Estimates, from a fitted model

Columns: ML-estimated elastic constant C11 [GPa]; ML-estimated highest phonon frequency [cm⁻¹]
Dy0.1La0.9B5.86 | 461 1192
Ba2ZnIrO6 | 187 720
Fe0.04Ni0.96 | 256 299
YbSbI3Br3 | 22.5 211
Ta0.86Mo0.14 | 294 196
TaDy2 | 102 145
Pr3DyI9Cl3 | 44.0 214
F0.2H1.8 | 3.29 3395
Eu2Mg3Cu5Te10 | 72 239
Au0.8Sn0.2 | 143 136
ZnIF | 49.3 396
Pr0.7La0.3 | 46.9 127
CrCoPb [Fm-3m] | 159 223
Sn0.25Ge0.75 | 108 275
Cs0.96Zn0.04 | 3.49 148
Tl0.4Ga0.6 | 55 155